{"compound": "Zn4P", "space_group": "Pm", "method": "ML-DFT-r2SCAN", "ρ_0λ along the best axis [×10⁻¹⁶ Ω m²]": 16.3}
{"compound": "Mg₂CoCuSn₂", "space_group": "P3m1, trigonal", "method": "ML-DFT-r2SCAN", "ρ_0λ along the best axis [×10⁻¹⁶ Ω m²]": 15.6}
{"compound": "Mg₃Nb₃CuB₂", "space_group": "P-62m, hexagonal", "method": "ML-DFT-r2SCAN", "ρ_0λ along the best axis [×10⁻¹⁶ Ω m²]": 14.5}
{"compound": "BaYbPbSb₂", "space_group": "Cmc2₁, orthorhombic", "method": "ML-r2SCAN+rVV10", "ρ_0λ along the best axis [×10⁻¹⁶ Ω m²]": 58.4}
{"compound": "Sr₉Co₄Sn₂₁Ge₂", "space_group": "P4/mmm, tetragonal", "method": "ML-DFT-r2SCAN", "ρ_0λ along the best axis [×10⁻¹⁶ Ω m²]": 24.8}
{"compound": "MnV₉ReMo₃", "space_group": "I4/mmm, tetragonal", "method": "ML-DFT-r2SCAN", "ρ_0λ along the best axis [×10⁻¹⁶ Ω m²]": 7.2}
{"compound": "Hf₂ZrNi₂AuPt₃", "space_group": "Amm2, orthorhombic", "method": "ML-DFT-r2SCAN", "ρ_0λ along the best axis [×10⁻¹⁶ Ω m²]": 13.1}
{"compound": "Rh₄Zn₃Al", "space_group": "R-3m, rhombohedral", "method": "ML-DFT-r2SCAN", "ρ_0λ along the best axis [×10⁻¹⁶ Ω m²]": 8.9}
{"compound": "Hf₁₅Ti₅Al₂Cu₁₄", "space_group": "R-3, rhombohedral", "method": "ML-DFT-r2SCAN", "ρ_0λ along the best axis [×10⁻¹⁶ Ω m²]": 23.5}
{"compound": "ScNiRh₂B", "space_group": "P4/mmm, tetragonal", "method": "ML-DFT-r2SCAN", "ρ_0λ along the best axis [×10⁻¹⁶ Ω m²]": 113}
{"compound": "FeRh₂Co", "space_group": "P4/mmm, tetragonal", "method": "ML-DFT-r2SCAN", "ρ_0λ along the best axis [×10⁻¹⁶ Ω m²]": 8.9}
{"compound": "CaSc₃In₆Au₂", "space_group": "I4/mmm, tetragonal", "method": "ML-DFT-r2SCAN", "ρ_0λ along the best axis [×10⁻¹⁶ Ω m²]": 17.5}
{"compound": "Am₈Ga₈Ni₃O₄", "space_group": "I-4, tetragonal", "method": "ML-DFT-r2SCAN", "ρ_0λ along the best axis [×10⁻¹⁶ Ω m²]": 33.6}
{"compound": "CrCo₂Ni₆", "space_group": "Fmmm, orthorhombic", "method": "ML-DFT-r2SCAN", "ρ_0λ along the best axis [×10⁻¹⁶ Ω m²]": 8.2}
{"compound": "Pd6CuAg", "space_group": "P4/mmm", "method": "ML-DFT-r2SCAN", "ρ_0λ along the best axis [×10⁻¹⁶ Ω m²]": 7.1}
{"compound": "ScTi₂Ta", "space_group": "P4/mmm, tetragonal", "method": "ML-DFT-r2SCAN", "ρ_0λ along the best axis [×10⁻¹⁶ Ω m²]": 12.8}
{"compound": "Mn₃Zn₄Ga₄", "space_group": "Fmmm, orthorhombic", "method": "ML-DFT-r2SCAN", "ρ_0λ along the best axis [×10⁻¹⁶ Ω m²]": 13.8}
{"compound": "ScNiIn₂", "space_group": "Cmcm, orthorhombic", "method": "ML-DFT-r2SCAN", "ρ_0λ along the best axis [×10⁻¹⁶ Ω m²]": 14.3}
{"compound": "La3Ni2Ag", "space_group": "P4/mmm", "method": "ML-DFT-r2SCAN", "ρ_0λ along the best axis [×10⁻¹⁶ Ω m²]": 10.6}
{"compound": "La₁₁Sc₃Co₂Sn₉Ir₄", "space_group": "Cmmm, orthorhombic", "method": "ML-DFT-r2SCAN", "ρ_0λ along the best axis [×10⁻¹⁶ Ω m²]": 24.7}
{"compound": "TaNb₂C₂", "space_group": "C2/c, monoclinic", "method": "ML-DFT-r2SCAN", "ρ_0λ along the best axis [×10⁻¹⁶ Ω m²]": 12.4}
{"compound": "Sn5Bi3TeO6", "space_group": "P4/mmm", "method": "ML-r2SCAN+rVV10", "ρ_0λ along the best axis [×10⁻¹⁶ Ω m²]": 25.6}
{"compound": "Sn₃Te₃Se", "space_group": "P2₁/m, monoclinic", "method": "ML-r2SCAN+rVV10", "ρ_0λ along the best axis [×10⁻¹⁶ Ω m²]": 25.0}
{"compound": "Hf₅Al₂Sn₂", "space_group": "Cmce, orthorhombic", "method": "ML-DFT-r2SCAN", "ρ_0λ along the best axis [×10⁻¹⁶ Ω m²]": 17.7}